Estimates, from a fitted model

Table. ML-estimated Debye temperature [K].
Zr₂Al₀.₁₈Sb₀.₈₂C = 407
Ti35Y15Ni50 = 346
Ni0.68Fe0.17V2Se4 = 265
AlPd₂Fe = 302
Fe₂BaSi₂ = 355
Pb₁.₈₄Bi₀.₁₆Pd = 158
BiF₂ (Fd3̄m, No. 227) = 214
PrSi₄ = 414